Values estimated by a neural network for possibly hypothetical materials (not simulated directly).

When Re(0001) bonded to rock salt-type NaCl(110) is calculated with ML-r²SCAN+rVV10 with HSE06 band edges, the n-type Schottky barrier height is 2.49 eV.

We ran ML-r²SCAN+rVV10 on a neutral In vacancy in MgInGe2PS4 (space group R3m) (In-rich) and found that its energy of formation is 2.53 eV.

We ran ML-DFT-r2SCAN on Mo2Ti2HfN (space group No. 160) and found that its room-temperature resistivity is 34.4 μΩ·cm.

When H vacancy migration in C30H24Cl2N8O2 (space group No. 15) (ion charge: 2, path: the easiest) is calculated with ML-r²SCAN on a learned potential's paths, the migration energy ΔEm is 0.77 eV.

When the (1 1 0) ordered Hg0.5Zn0.5As2 surface (space group No. 2) is calculated with ML-DFT-r2SCAN, the E_ads(H) from r2SCAN is 0.25 eV.

We ran ML-DFT-r2SCAN on the (1 0 2) Ru4Pd2Cu4Cr11 surface (space group No. 131) and found that its surface energy is 2.16 J/m².

We ran ML-r²SCAN+rVV10 on Rh(001) on TaN-ended Ta2N(11−21) (ε-Fe2N structure) (remark: this method failed a lab check) and found that its work of separation (WoS) is 5.32 J/m².

We ran ML-r²SCAN+rVV10 with HSE06 band edges on Pbcm CaNb2O4(010) on top of Pnma SrV2O6(001) and found that its valence band offset ΔEv (positive if lower in SrV2O6) is 3.74 eV.

When In2ScBiO6 (space group No. 146) (T/K = 300) is calculated with ML-r²SCAN+U, the lattice thermal conductivity κ_pure of isotopically pure material is 4.6 W/(m K).

When the Ti3AlC2/BAs(001) interface is calculated with ML-DFT-r2SCAN, the interface energy is -0.69 J/m².

We ran ML-r²SCAN+rVV10 on CaGe3 (space group No. 63) and found that its shear modulus G is 38.0 GPa.

We ran ML-HSE06+D3 on Bi2TeS2 (space group No. 62) and found that its estimated energy gap is 1.24 eV.

When K in Pt at 650 K is calculated with ML-DFT-r2SCAN, the free energy of grain boundary segregation is -1.29 eV.

We ran ML-DFT-HSE06 on SrRb3Se8 (space group No. 1) and found that its estimated energy gap is 1.45 eV.

When the (0 1 1) ordered MgIn2Se0.5S3.5 surface (space group No. 2) is calculated with ML-r²SCAN+rVV10, the surface energy is 0.58 J/m².

We ran ML-DFT-r2SCAN on the (2 1 0) ZnPt10Mn4Ge surface (space group No. 10) and found that its E_vac − EF is 4.97 eV.

We ran ML-DFT-r2SCAN on In3YO3 (space group No. 191) and found that its formation energy is -1.86 eV/atom.

We ran ML-r²SCAN+rVV10 on a Fm-3m Rh2P(110)/Fm-3m TiN(100) junction, coincidence cell 2 (remark: this method failed a lab check) and found that its work of interfacial separation is 1.97 J/m².

When I-42m Cu2ZnGeSe4(001) on top of F-43m InP(110) is calculated with ML-r²SCAN+rVV10 with HSE06 band edges, the valence band offset ΔEv (positive if lower in InP) is 0.47 eV.

We ran ML-r²SCAN+rVV10 on the PtTe2 monolayer/Sn(101) interface and found that its rigid work of separation is 0.53 J/m².

When Ta7Pb5 (space group No. 12) is calculated with ML-r²SCAN, quasi-harmonic to first order, the mean linear thermal expansion coefficient at room temperature from r2SCAN is 11.2 ×10⁻⁶ K⁻¹.

When a neutral Li-site vacancy (V(Li)) in AlAuLi (space group No. 216) (lithium-rich environment) is calculated with ML-DFT-r2SCAN, the energy of formation is 1.22 eV.

We ran ML-DFT-r2SCAN on YIrB (space group P63mc) and found that its K0 is 156 GPa.

We ran ML-r²SCAN+U+rVV10 on Cu9Tl3LiSeO9 (space group No. 1) and found that its electron effective mass is 4.2 m_0.

We ran ML-r²SCAN+rVV10 on Rb2CCl6 (space group No. 225) and found that its electron effective mass is 0.78 m_0.

When the junction between InAs and GaN, coherently strained to (10−10)-oriented Al0.1875Ga0.8125N is calculated with ML-HSE06 with spin–orbit coupling (remark: this method failed a lab check), the valence band offset ΔEv (positive if lower in GaN) is 1.30 eV.

We ran ML-DFT-r2SCAN on Pt2Ti3C2 (space group No. 166) and found that its estimated energy gap is 0.00 eV.

We ran ML-DFT-HSE06 on ordered Ba0.5Sr0.5Cl2O8 (space group No. 12) and found that its electronic dielectric constant is 2.36.

We ran ML-DFT-r2SCAN on the (1 1 2) Pt8Ni7Zn16Mn surface (space group No. 139) and found that its E_vac − EF is 4.57 eV.

We ran ML-r²SCAN with HSE06 band edges on a P-on-As antisite defect (P(As)) in Mg4CsAsP2 (space group No. 123) (Δμ at the growth limit of lowest defect ΔHf) (remark: further charges may be stable) and found that its defect formation energy E^f for a mid-gap Fermi level is 0.00 eV.

When NaMoSbO6 (space group I-4m2) (temperature: 300) is calculated with ML-DFT-r2SCAN, the isotopically pure average lattice thermal conductivity at room temperature (r2SCAN, BTE) is 3.4 W/(m K).

We ran ML-DFT-r2SCAN on Al3B4 (space group No. 137) and found that its Drude plasma frequency calculated with r2SCAN is 6.12 eV.